Estimates, from a fitted model

Table. ML-estimated energy gap [electronvolts].
Zn0.94Mo0.06O (F-43m, #216): 3.19
Ba0.08Eu0.92Se: 2.09
Sc1.99Lu0.01O3: 6.02
PdTa2Cs2: 1.55
La4Se7: 1.29
Pb0.2Mn0.8S: 1.80
Ca2NiOs0.7Fe0.3O6: 0.56
MgBe3Zn2As4: 1.21
AgLaSrS3: 2.71
Cd3Bi2S2Cl8: 3.14
AgGa3Te5: 1.19
Cu1.92Sb0.054O0.846Cl0.18 (Pn-3m, #224): 2.34
BaPbO2.4N0.6: 2.25
Gd0.85Nd0.15SeF: 2.32
Ga0.9In0.1As0.079Sb0.921: 0.61
Cu2Ba0.15Ca0.85SnSe4: 1.53
AlP0.4Sb0.6: 1.72
CoSb1.92Ta0.08O4: 2.44
P63/mmc Li3YSi2O7: 7.11
Ba2Co0.25Sr0.75Ag2Se2O2: 1.59
Na0.8As0.2: 1.11
InHg4As1.5Br4.5: 2.11
Zn3GdP3: 0.71
KMgPSe3: 2.50